Estimates, from a fitted model

ML-estimated thermal conductivity [W m⁻¹ K⁻¹]:
Na2B2Ga2O7 | 3.38
Mg$_{0.91}$Zn$_{0.09}$O | 10.6
CsAuBr4 [P21/c] | 0.384
MgS$_2$ | 4.64
ScBSe$_3$ | 3.83
tetragonal ZnAg$_2$GeTe$_4$ [I-4] | 1.00
CsBaBi | 0.63
YbZn$_2$Bi$_2$ | 1.92
Fe$_{0.92}$Ru$_{0.08}$As | 2.97
BaHfSe$_3$ | 0.87
Pd$_4$CeSb$_{12}$ | 5.2
Mg2C | 20.3
V$_{2.1}$Nb$_{0.9}$Si | 16.2
trigonal Sn$_5$Se$_7$ [P-3m1] | 3.70
KGaTe$_2$ | 1.27
LaMo$_6$Se$_8$ | 1.43
MnNaO$_6$S$_2$ | 1.90
KAlTe$_2$ | 1.21
Cu$_3$NbS$_{2.62}$Se$_{1.38}$ | 2.86
Sr$_2$Be$_2$As$_3$ | 3.01
Ca$_{0.9}$Sr$_{0.1}$O | 8.7
NaAl$_{0.64}$Lu$_{0.36}$F$_4$ | 2.88
Li$_2$SiSb$_{12}$Se$_9$S$_{12}$ | 0.78
tetragonal NaTmF$_4$ [I4$_1$/a] | 3.99
B$_7$Co$_3$ClO$_{13}$ | 7.7
ZnCN | 3.20
Er$_2$Gd$_2$Sc$_2$Si$_6$O$_{21}$ | 3.35
ordered Mg$_{2.75}$Zn$_{0.25}$As$_2$ | 2.49
GdPbF$_5$ | 1.25
ZrTe4As2 | 1.08
AgErSO | 1.79
LiYCl$_4$ | 1.43